| Compound | Space group | Functional | Result |
|---|---|---|---|
| MoPo2 | P63/mmc | ML-HSE06, on the structure from r²SCAN+D4 | electronic permittivity in HSE06 17.1 |
| SrTiWO6 | P4_2nm | ML-DFT-HSE06 | electronic permittivity 4.77 |
| Ca(BF4)F | C2/c | ML-DFT-r2SCAN | electronic permittivity by r2SCAN 1.86 |
| Lu4As2O9 | P1 | ML-r²SCANh | electronic permittivity 3.52 |
| RbPt2S3 | R-3m | ML-HSEsol | electronic permittivity 6.57 |
| YCd2InS5 | P-3m1 | ML-DFT-r2SCAN | electronic permittivity by r2SCAN 5.60 |
| Li2Al2Te3Se | C2 | ML-DFT-HSE06 | electronic permittivity 5.30 |
| Mg2Ga2SeS4 | P-3m1 | ML-DFT-r2SCAN | electronic permittivity by r2SCAN 5.45 |